Surrogate-model predictions

{"compound": "Cmce Bi2TeO6 (010) covered by Fd-3m PrPt2 (100)", "method": "surrogate r²SCAN+rVV10", "remark": "this method failed a lab check: work of separation", "ideal work of separation (W_sep) [J/m²]": 3}
{"compound": "F-43m AlAs (111)B covered by Pm-3m LuPd (111)", "method": "surrogate r²SCAN+rVV10", "remark": "this method failed a lab check: work of separation", "ideal work of separation (W_sep) [J/m²]": 2.4}
{"compound": "Fm-3m SnF3 (100) covered by P42/mnm CoGa3 (100)", "method": "surrogate r²SCAN+rVV10", "remark": "this method failed a lab check: work of separation", "ideal work of separation (W_sep) [J/m²]": 0.7}
{"compound": "R-3c NdAlO3 (10-14) covered by I-42d CaGeN2 (110)", "method": "surrogate r²SCAN+rVV10", "ideal work of separation (W_sep) [J/m²]": 1.5}
{"compound": "Fm-3m Cu(111) on F-43m GaSb(110)", "method": "surrogate r²SCAN+rVV10", "remark": "this method failed a lab check: work of separation", "ideal work of separation (W_sep) [J/m²]": 1.6}
{"compound": "Pm-3m Cu3Au (111) covered by R-3m PdCoO2 (0001)", "method": "surrogate r²SCAN+rVV10", "ideal work of separation (W_sep) [J/m²]": 3.8}
{"compound": "I4/mcm Ba3SiO5 (110) covered by P63/mmc Cr2AlC (0001)", "method": "surrogate r²SCAN+rVV10", "remark": "this method failed a lab check: work of separation", "ideal work of separation (W_sep) [J/m²]": 1.7}
{"compound": "P-3m1 Tm2O2S (0001) covered by I4/mmm NbGa3 (001)", "method": "surrogate r²SCAN+rVV10", "remark": "this method failed a lab check: work of separation", "ideal work of separation (W_sep) [J/m²]": 1.4}